Estimates for ideal, clean interfaces

Formula  Functional  Remark  Work of separation [J/m²]
TaN(101̄1) (P6̄m2) on RbErS₂(101̄1) (R3̄m)  ML-r²SCAN+rVV10  this method failed a lab check: work of separation  1.45
P-3m1 Co2AlSi2(0001) on P63mc CdBr2(0001)  ML-r²SCAN+rVV10  this method failed a lab check: work of separation  0.26
CrO₂(110) (P4₂/mnm) on ZrO₂(100) (P4₂/nmc)  ML-r²SCAN+rVV10  this method failed a lab check: work of separation  1.38
VTc(100) (Pm3̄m) on CoAl(110) (Pm3̄m)  ML-r²SCAN+rVV10  -  4.23
ZrTe(101̄1) (P6̄m2) on TaN(112̄0) (P6̄m2)  ML-r²SCAN+rVV10  -  3.75
Co(100) (Fm3̄m) on TiSi₂(111) (Fddd)  ML-r²SCAN+rVV10  -  3.95
Ru(0001) (P6₃/mmc) on CaTi₂O₄(001) (Cmcm)  ML-r²SCAN+rVV10  -  2.74
Cu(111) (Fm3̄m) on NdGa₂(0001) (P6/mmm)  ML-r²SCAN+rVV10  -  2.83
P63mc Ru7B3(11-20) on R-3c LaAlO3(11-20)  ML-r²SCAN+rVV10  this method failed a lab check: work of separation  1.73
ZrC(100) (Fm3̄m) on MoGe₂(001) (Pnma)  ML-r²SCAN+rVV10  -  2.64
I4/mmm Bi2O2Te(101) on R-3m CdCl2(0001)  ML-r²SCAN+rVV10  -  0.28
TiSi₂(001) (Fddd) on Pd₃Sn(111) (Pm3̄m)  ML-r²SCAN+rVV10  -  3.34
ScAl₃(111) (Pm3̄m) on LuPd(110) (Pm3̄m)  ML-r²SCAN+rVV10  -  2.41
Sm₂O₂S(0001) (P3̄m1) on BAs(111)A (F4̄3m)  ML-r²SCAN+rVV10  -  2.07
Cu₂GeTe₃(101) (Imm2) on PbS(111) (Fm3̄m)  ML-r²SCAN+rVV10  this method failed a lab check: work of separation  0.41
LaCuO₃(011̄2) (R3̄c) on Na₂S₅(110) (Pnma)  ML-r²SCAN+rVV10  this method failed a lab check: work of separation  1.44